Read every value below as a machine-learned estimate of what the stated method would give, not as a calculation or measurement. Some random noise has been added.

For the bulk-to-interface transfer energy (dopant energy at the best interface site minus that in the semiconductor) for an interstitial O atom at the interface between PdSi and Ge (001) (remark: an idealized interface), the surrogate r²SCAN value is -0.8 eV.
For a single W interstitial at the interface between TiN (rock salt) and Si (111) (remark: an idealized interface), we find the surrogate r²SCAN bulk-to-interface segregation energy to be about -2.3 eV.
Surrogate r²SCAN minimum segregation energy (interface minus semiconductor interior, at the most favourable site) for the Mn interstitial located at the Ge (110)/V3Pd boundary (remark: an idealized interface): about -2.4 eV.
If surrogate r²SCAN is used for the NiSi2/SiGe (001) interface with one Zn atom in place of a host Si atom (remark: an idealized interface), the resulting segregation energy per dopant atom is -1.30 eV.
The entry for As occupying one Si site where YSi meets SiGe (110) (remark: an idealized interface) records the surrogate r²SCAN segregation energy (energy change on moving the dopant from inside the semiconductor to its most stable interface site) as about -1.25 eV.
When interstitial Zr at the interface of IrSi (MnP type) on Si (110) (remark: an idealized interface) is treated with surrogate r²SCAN, the solute segregation energy (energy with the dopant at its preferred interface site less that with it in the semiconductor) is about -1.7 eV.
For reference, the surrogate r²SCAN segregation energy per atom (most stable interface position minus a position inside the semiconductor) for the N interstitial at the interface that SiGe (110) forms with Cd (remark: an idealized interface) is -1.48 eV.
Within surrogate r²SCAN, the bulk-to-interface transfer energy (dopant energy at the best interface site minus that in the semiconductor) for interstitial H at the interface of V3Ge (relaxed from COD 1538974) on Ge (110) (remark: an idealized interface) comes to about -2.12 eV.
Using surrogate r²SCAN, we find that the minimum segregation energy (interface minus semiconductor interior, at the most favourable site) for the Cu_i defect at the plane of contact between Ti and Si (110) (remark: an idealized interface) is -1.1 eV.
Next is interstitial F at the boundary between Ge (111) and a film of Nb (remark: an idealized interface), where surrogate r²SCAN puts the dopant segregation energy (positive if the dopant prefers the semiconductor interior to every interface site) at -1.8 eV.
The short answer is that the surrogate r²SCAN solute segregation energy (energy with the dopant at its preferred interface site less that with it in the semiconductor) for a substitutional Bi atom at the interface of Si (110) with an overlayer of Zn (remark: an idealized interface) is -1.7 eV.
